Properties predicted by machine learning for possibly hypothetical materials (not calculations).

- ordered MgSe₀.₂S₀.₈ [I4̄m2], sulfur interstitial: ML-r2SCAN with HSE06 band edges (remark: further charges may be stable) ε(0/+) − E_v 0.66 eV